Surrogate-model predictions:

The (111) surface of Sc3IrSi8 [Pm-3m] was studied in ML-RPBE, where its adsorption energy of atomic hydrogen at the GGA-RPBE level equals -0.17 eV.